Estimated by a model fitted to DFT

crystal; method; remark; result
P63/mmc CuS(0001)/P63/mmc AlTi4N3(0001) stack; estimated r²SCAN+rVV10; -; work of interfacial separation 4.9 J/m²
Pm-3n W(110)/Pbcn Mo2C(010) stack; estimated r²SCAN+rVV10; -; work of interfacial separation 5.52 J/m²
Fm-3m HfO2(111)/I-42d CuAlS2(101) stack; estimated r²SCAN+rVV10; -; work of interfacial separation 1.4 J/m²
Mo-terminated Mo3Si(110)–Ru(0001) interface; estimated r²SCAN+rVV10; this method has passed no lab check, and failed one on pairs that react; work of separation (WoS) 5.22 J/m²
Fm-3m PtSn2(110)/P4/mbm Ta3B2(110) stack; estimated r²SCAN+rVV10; -; work of interfacial separation 3.3 J/m²
P63/mmc Ta2GaC(0001)/Fm-3m CaSe(100) stack; estimated r²SCAN+rVV10; this method failed a lab check: work of separation; work of interfacial separation 1.23 J/m²
I4/mmm TiAl3(112) on P4/mmm CoPt(100); estimated r²SCAN+rVV10; -; work of interfacial separation 4.07 J/m²
Fm-3m MgO(100)/Pm-3m RbGeI3(100) stack; estimated r²SCAN+rVV10; -; work of interfacial separation 0.22 J/m²
Fd-3m NdPt2(110) on Pnma LaCrO3(001); estimated r²SCAN+rVV10; this method failed a lab check: work of separation; work of interfacial separation 2.37 J/m²
P63/mmc Ti3SiC2(0001)/F-43m GaAs(111)B stack; estimated r²SCAN+rVV10; this method failed a lab check: work of separation; work of interfacial separation 3.67 J/m²
Fm-3m Ag(111)/P4/mmm NbIr(110) stack; estimated r²SCAN+rVV10; -; work of interfacial separation 3 J/m²
Fm-3m TaN(100)/Pm-3m MgAu(110) stack; estimated r²SCAN+rVV10; -; work of interfacial separation 1.87 J/m²
Pm-3m LaAlO3(110) on Pnma CaTiO3(100); estimated r²SCAN+rVV10; -; work of interfacial separation 3.34 J/m²
P6/mmm MgB2(10-10)/P42/mnm TaO2(101) stack; estimated r²SCAN+rVV10; -; work of interfacial separation 3.12 J/m²
P-6m2 ZrTe(10-11) on Cmcm Pd3Te2(021); estimated r²SCAN+rVV10; -; work of interfacial separation 2.38 J/m²
Im-3m Na(110)/F-43m NbRuSb(110) stack; estimated r²SCAN+rVV10; this method failed a lab check: work of separation; work of interfacial separation 1.37 J/m²
Pm-3m Ti3AlN(110)/I-42m Cu2CdGeSe4(103) stack; estimated r²SCAN+rVV10; this method failed a lab check: work of separation; work of interfacial separation 3.43 J/m²
I-42d CdSnAs2(110)/Pnnm CaCl2(110) stack; estimated r²SCAN+rVV10; -; work of interfacial separation 0.32 J/m²
V(110) on Ga2O3(11−20) (corundum structure); estimated r²SCAN+rVV10; this method failed a lab check: a work of adhesion's change between two substrates; work of separation (WoS) 4.25 J/m²
P21/c MoO2(100)/Pnma InSbS3(001) stack; estimated r²SCAN+rVV10; this method failed a lab check: work of separation; work of interfacial separation 0.73 J/m²
Pm-3m TbMg(100)/I4/mmm Pt2Si(100) stack; estimated r²SCAN+rVV10; -; work of interfacial separation 3.7 J/m²
P-4m2 HgCdTe2(001) [zincblende (100)]/R-3m Ba2PCl(10-14) stack; estimated r²SCAN+rVV10; -; work of interfacial separation 0.68 J/m²
Pm-3m PdCu3(100)/R-3c LaAlO3(11-20) stack; estimated r²SCAN+rVV10; this method failed a lab check: work of separation; work of interfacial separation 1.35 J/m²
Fm-3m Co2MnGe(110) on P63mc PbI2(0001); estimated r²SCAN+rVV10; this method failed a lab check: work of separation; work of interfacial separation 0.48 J/m²